Task: estimate the ML-r2SCAN+rVV10 with HSE06 band edges result for the fluorite-type SrF2(110)/Ag(001) interface.
Answer: n-type Schottky barrier 4.03 eV

Task: estimate the ML-hybrid DFT (HSE06) result for a K(Mg) center in Ba1 F12 Hg1 K4 Mg2 (P2_1) (remark: further charges may be stable).
Answer: (1+/0) CTL above the VBM 0.50 eV